Surrogate-model predictions

| compound | space group | system | theory | remark | result |
|---|---|---|---|---|---|
| β-Si3N4 | P63/m | P on Si's site next to S on N's site | estimated HSE06 | shallow levels aren't counted | E_c − ε(−4/−2) 0.29 eV |
| 4H-SiC | P63mc | Sc on Si's site next to interstitial H | ML-estimated HSE06 | - | E_bind (isolated defects minus complex) for neutral defects 3.55 eV |
| Si-I | - | P–Co defect pair (P_Si–Co_i) | ML-estimated HSE06 | shallow levels aren't counted | E_c − ε(0/+1) 0.29 eV |
| alpha-quartz SiO2 | - | N–Na defect pair (N_i–Na_i) | ML-HSE06 | - | E_bind (isolated defects minus complex) for Fermi energy at the valence band edge -1.6 eV |